## amorphous SiO2/HfO2 with an oxide layer of 50% Tc and 50% Zr
ML-r²SCAN results
remark: a learned potential made the glass; this method failed a lab check; the HfO2 is largely crystalline
threshold shift: -0.20 V

## Mn3Ba on amorphous HfO2
ML-r²SCAN results
remark: a learned potential made the glass
unrelaxed work of separation: 2.1 J/m²

## Cu2AuZn3 (space group Immm)
ML-r²SCAN results
formation energy: -0.1 eV/atom

## amorphous P0.7Sr0.3O2.05 on GaN
ML-r2SCAN with hybrid band edges results
remark: a learned potential made the glass; this method failed a lab check
electron barrier: 4.0 eV

## BaZr<sub>2</sub>Ru<sub>3</sub>Al<sub>3</sub> (space group P4/nmm)
ML-r²SCAN results
formation energy: -0.6 eV/atom

## (100) YB<sub>3</sub>O<sub>6</sub> surface (space group I-42d)
ML-r²SCAN results
ionization energy: 7.1 eV

## La<sub>2</sub>NiAs<sub>2</sub> (space group P6<sub>3</sub>/mmc)
ML-r2SCAN, quasi-harmonic to first order results
mean linear thermal expansion at 300 K by r2SCAN: 11 10⁻⁶/K

## Li<sub>2</sub>Bi (space group I4/mmm)
ML-r²SCAN results
estimated band gap: 0.0 eV

## Sr<sub>4</sub>SbAsO (space group I4mm), Hg<sub>O</sub>, in the growth environment that most promotes this defect
ML-r2SCAN+rVV10 with HSE06 band edges results
remark: further charges may be stable
formation energy with Fermi level in mid gap: 2.5 eV

## K2Gd4Cu4S9 (space group C2/m)
ML-r²SCAN results
formation energy: -1.6 eV/atom

## C<sub>4</sub>H<sub>2</sub>N<sub>3</sub>S<sub>2</sub> (space group P-1), N<sub>C</sub>, in the growth environment that most promotes this defect
ML-r2SCAN with HSE06 band edges results
remark: further charges may be stable
formation energy with Fermi level in mid gap: 1.2 eV

## glassy 82SiO<sub>2</sub>-11PbO-7TiO<sub>2</sub> (mol%)
ML-r2SCAN+rVV10 results
remark: a learned potential made the glass
formation energy: -2.9 eV/atom

## ZrVFe<sub>2</sub>O<sub>8</sub> (space group P-1)
ML-r²SCAN results
electronic permittivity: 7.8

## CdAlAsSe (space group R3m), V<sub>Al</sub><sup>0</sup>, aluminum-rich environment
ML-r2SCAN+rVV10 results
formation energy: 4.9 eV

## Li<sub>2</sub>CdSiO<sub>4</sub> (space group Pmn2<sub>1</sub>)
ML-DD-r2SCANH with spin-orbit coupling results
estimated band gap: 6.3 eV

## (11-20) CaRh<sub>3</sub>Si<sub>7</sub> surface (space group R-3c)
ML-r²SCAN results
work function: 4.3 eV